Compound	Space group	System	Method	Result
orthorhombic Nd2SmPa3O12	#70	T = 300 K	ML-r2SCAN	lattice thermal conductivity at a grain size of 100 nm 3.3 W/(m K)
hexagonal Hf6FeBi2	#189	-	ML-r2SCAN	F_vib including zero-point energy at 100 K 15 meV per atom